Predictions of a model fitted to DFT for known or invented materials (not calculations).

## TlAlS$_2$ (I4/mcm)
ML-GW (G0W0 from r2SCAN) results
predicted bandgap energy: 1.97 eV

## crystalline Zr$_3$Mg–a-Al$_2$O$_3$ interface
ML-r2SCAN meta-GGA results
remark: a learned potential made the glass; this method failed a lab check
gate electrode EWF: 3.59 eV

## Rb$_4$TeSe (P4/mmm)
ML-r2SCAN+rVV10 results
predicted bandgap energy: 2.13 eV

## NiSn6O8 (Fm-3m), Ni migration by the vacancy mechanism, charge: 2, path: the easiest
ML-r2SCAN on a learned potential's paths results
E$_{mig}$: 2.14 eV

## amorphous Be0.9Ti0.1O1.1 on GaN
ML-r2SCAN with hybrid band edges results
remark: a learned potential made the glass; this method failed a lab check
conduction band discontinuity ΔE$_c$ (positive if higher in Be$_{0.9}$Ti$_{0.1}$O$_{1.1}$): 2.03 eV

## amorphous In$_{27.7}$Ti$_{6.5}$Hf$_{2.7}$Sn$_{1.1}$O$_{62}$
ML-r2SCAN+rVV10 results
remark: a learned potential made the glass
formation energy: -2.23 eV per atom

## Mg(0001) on TiO2-terminated cubic perovskite-type SrTiO$_3$(001)
ML-r2SCAN+rVV10 results
remark: this method failed a lab check
work of separation W$_{sep}$: 1.32 J m⁻²

## Al(111) (Fm-3m)/RuGa$_2$(010) (Fddd) stack, fit 2
ML-r2SCAN+rVV10 with HSE06 band edges results
remark: this method failed a lab check
barrier height Φ$_{Bn}$: 0.66 eV

## GdSb$_2$O$_4$I (P4/mmm)
ML-HSE06 hybrid DFT results
predicted bandgap energy: 1.44 eV

## La₃CuSnSe₇ (P6₃, #173), tin vacancy (VSn)
ML-HSE06 hybrid DFT results
remark: further charges may be stable
charge-state transition level (0/+1) referenced to the VBM: 0.86 eV

## BaCa$_3$Te$_4$ (P6$_3$/mmc)
ML-r2SCAN and r2SCAN+rVV10 results
ε$_s$: 11.5

## KSbSeO$_6$ (Imma), neutral oxygen-site vacancy, O-rich
ML-HSE06 hybrid DFT results
E$_f$: 1.60 eV

## Co3Hf on amorphous HfSiO4 with 2 O/nm² between them
ML-r2SCAN meta-GGA results
remark: a learned potential made the glass
unrelaxed W$_{sep}$: 2.18 J m⁻²

## CeAsO$_3$ (P2$_1$/c)
ML-r2SCAN+U results
remark: without LO-TO splitting
highest Γ-point phonon frequency: 757 cm^-1

## NiHfBr$_6$ (P-31c)
ML-r2SCAN+U results
rigidity modulus: 7.6 GPa

## SrMoO$_4$(001) (I4$_1$/a)/PbClF(001) (P4/nmm) heterointerface
ML-r2SCAN+rVV10 with HSE06 band edges results
valence band discontinuity ΔE$_v$ (positive if higher in SrMoO$_4$): -0.68 eV